Neural-network predictions for materials that may not exist:

Y2Pa2In (P4/mbm), In and Pa on each other's sites, charge: 0 | ML-DFT (r2SCAN) | E_f (close antisite pair): 0.8 eV